Learned estimates of DFT results:

ML-r2SCAN run on CaCd₂ [#191], Cd_Ca–Ca_Cd double antisite, charge: 0 finished: formation energy of a pair of neighbouring anti-site defects = 1.7 eV
ML-r2SCAN+rVV10 run on Bi₂Ga₄O₈(O₂) [#14], Bi_Ga–Ga_Bi double antisite, charge: 0 finished: formation energy of a pair of neighbouring anti-site defects = 1.6 eV
ML-r2SCAN run on LaSi₄Ag₈Pd₆ [#44], Ag_Si–Si_Ag double antisite, charge: 0 finished: formation energy of a pair of neighbouring anti-site defects = 0.4 eV
ML-r2SCAN run on CrV₂Se₆ [#12], Cr_Se–Se_Cr double antisite, charge: 0 finished: formation energy of a pair of neighbouring anti-site defects = 3.0 eV
ML-r2SCAN run on Zr4NiFe [P4/mcc], Ni and Zr on each other's sites, charge: 0 finished: formation energy of a pair of neighbouring anti-site defects = 1.6 eV
ML-r2SCAN run on Sr₃WO₆ [#205], Sr_W–W_Sr double antisite, charge: 0 finished: formation energy of a pair of neighbouring anti-site defects = 4.7 eV
ML-r2SCAN run on Cu₃TaS₄ [#215], Cu_Ta–Ta_Cu double antisite, charge: 0 finished: formation energy of a pair of neighbouring anti-site defects = 3.5 eV
ML-r2SCAN run on SrZnO [#12], Sr_Zn–Zn_Sr double antisite, charge: 0 finished: formation energy of a pair of neighbouring anti-site defects = 3.0 eV